| formula | space group | functional | remark | result |
|---|---|---|---|---|
| C18H12N4 | P-1, no. 2 | ML-r²SCAN+rVV10 | - | bulk modulus 13 GPa |
| Cmcm ZrSi(010) on C2/m BiSe2(100) | - | ML-r²SCAN+rVV10 | this method failed a lab check | interface separation energy 1.7 J/m2 |